| Formula | Symmetry | System | Theory | Remark | Acceptor ionization energy (-1/0) [eV] |
|---|---|---|---|---|---|
| CaIn2O4 | Pnma | Co on In's site | ML-r2SCAN with HSE06 band edges | further charges may be stable | 2.5 |
| Ti2TcO6 | Pbcn | Tc vacancy | ML-HSE | further charges may be stable | 1.0 |
| Rb2ScPuSe4 | P2/m | Se vacancy | ML-r2SCAN with HSE06 band edges | further charges may be stable | 2.0 |
| InTe | R3m | Sc on Te's site | ML-HSE | further charges may be stable | 0.4 |
| FeSb3O7 | P2_1/c | antimony vacancy defect | ML-r2SCAN+rVV10 with HSE06 band edges | further charges may be stable | 0.7 |
| Al2Te3 | Cc | In on Al's site | ML-r2SCAN with HSE06 band edges | further charges may be stable | 1.8 |
| NaHg2O2Br | P6_222 | holmium at the sodium position | ML-DD-RSH-CAM | further charges may be stable; 4f levels left out | 4.0 |
| titanite (calcium titanium silicate) | C2/c | calcium on the silicon site | ML-HSE | further charges may be stable | 1.4 |
| Mg5SiAs2 | R-3m | silicon vacancy defect | ML-r2SCAN+rVV10 with HSE06 band edges | further charges may be stable | 1.0 |
| P | Cmce | S on P's site | ML-HSE | further charges may be stable | 0.3 |
| Rb4HfMo4O16 | C2/c | zinc at the hafnium position | ML-DD-RSH-CAM | further charges may be stable | 3.0 |
| ScGaO3 | Pnma | manganese at the scandium position | ML-HSE | further charges may be stable | 2.7 |
| LiCuNpS3 | Cmcm | S on Cu's site | ML-r2SCAN with HSE06 band edges | further charges may be stable | 1.1 |
| Na3Li2IO6 | C2/m | molybdenum at the lithium position | ML-DD-RSH-CAM | further charges may be stable | 5.9 |
| RaZn(CO3)F2 | P63/m | F vacancy | ML-DD-RSH-CAM | further charges may be stable | 7.7 |
| alpha-hafnium tungstate | - | tantalum at the tungsten position | ML-HSE | further charges may be stable | 1.4 |
| Ge(SeO3)2 | P2_1/c | boron at the germanium position | ML-r2SCAN with HSE06 band edges | further charges may be stable | 1.6 |
| Ba3(BO3)As | P6_3/mmc | iron at the barium position | ML-HSE | further charges may be stable | 1.9 |
| Ca7Zr(BO3)6 | R-3 | oxygen vacancy defect | ML-HSE | further charges may be stable | 5.6 |
| ScN (scandium nitride) | Fm-3m | magnesium at the scandium position | ML-r2SCAN with HSE06 band edges | further charges may be stable | 0.0 |
| YAl3(BO3)4 | R32 | Ge on Al's site | ML-HSE | further charges may be stable | 5.4 |
| Fe2O3 (ferric oxide) | Fdd2 | carbon at the oxygen position | ML-r2SCAN with HSE06 band edges | further charges may be stable | 2.2 |
| Nb2S9 | P-1 | carbon at the sulfur position | ML-HSE | further charges may be stable | 1.2 |
| ZnBe3Se4 | P-43m | aluminum at the beryllium position | ML-DD-RSH-CAM | further charges may be stable | 3.7 |
| Al2Se3 (aluminum selenide) | Cc | titanium at the aluminum position | ML-DD-RSH-CAM | further charges may be stable | 2.1 |
| Mg3WN4 | Pmn2_1 | copper at the magnesium position | ML-r2SCAN with HSE06 band edges | further charges may be stable | 2.2 |
| Ca2MgIrO6 | P21/c | Li on Mg's site | ML-HSE | further charges may be stable | 0.3 |
| Ge5Si11 | Cm | aluminum at the germanium position | ML-r2SCAN with HSE06 band edges | further charges may be stable | 0.0 |
| SrAl2C2 | Fddd | interstitial C | ML-r2SCAN with HSE06 band edges | further charges may be stable | 1.2 |
| Cd3ZnSe4 | P-43m | antimony at the selenium position | ML-HSE | further charges may be stable | 0.9 |
| CsKAsP2 | Fmmm | Se on P's site | ML-r2SCAN+rVV10 with HSE06 band edges | further charges may be stable | 0.7 |
| Li8N2Te | I41md | Co on Li's site | ML-HSE | further charges may be stable | 2.8 |